Estimated by a model fitted to DFT

| Compound | Theory | Remark | Work of separation (WoS) [J/m^2] |
|---|---|---|---|
| P42/mnm ZnF2(101) on R-3c Ba3W2O9(11-20) | surrogate r²SCAN+rVV10 | - | 0.9 |
| rhombohedral As(0001)/face-centered cubic Pd(111) junction | surrogate r²SCAN+rVV10 | - | 2.2 |
| P4/mmm TaRu(101) on P63/mmc Ta2GaC(0001) | surrogate r²SCAN+rVV10 | - | 5.2 |
| R-3m LiPb(10-11) on P42/mnm SnO2(100) | surrogate r²SCAN+rVV10 | this method failed a lab check: work of separation | 1.8 |